Machine-learning estimates for known or invented materials (not simulated directly):

ML-r2SCAN+U+rVV10 run on Br2 Cl1 Fe1 (Imm2, orthorhombic) finished: average electron effective mass = 11.0 m₀
ML-DFT-r2SCAN run on Ca17 S18 (R-3m, rhombohedral) finished: bulk modulus B = 59 GPa